Machine-learning estimates, not calculations

fcc Pt, vacancy-assisted diffusion of substitutional Bi on Pt sites by estimated r2SCAN -> migration barrier 1.64 eV
zinc blende SiGe (space group #216), P-for-Si substitution paired with a F-for-Si substitution, ordered arrangement of the alloy atoms by ML-HSE06 (remark: shallow levels aren't counted) -> transition level above valence band (0/-1) 1.02 eV
HfSiO4 (space group I41/amd), Ge migration by the interstitial mechanism, zircon-type, charge -2 by estimated r2SCAN -> migration barrier 0.81 eV
zinc-blende AlAs (space group F-43m), Te on As's site next to interstitial Cl by ML-HSE06 (remark: shallow levels aren't counted) -> transition level above valence band (+2/0) 0.77 eV